ML-r2SCAN shifted to the HSE06 gap gives AcLaSb<sub>2</sub>S<sub>4</sub>O<sub>4</sub> (No. 11) an onset of direct absorption at 1 per μm of 2.96 eV.
ML-r2SCAN+rVV10 gives a film of Al(100) [Fm-3m] on Ni<sub>3</sub>Se<sub>2</sub>(01-12) [R32], lattice match 4 a contact potential of -0.43 eV.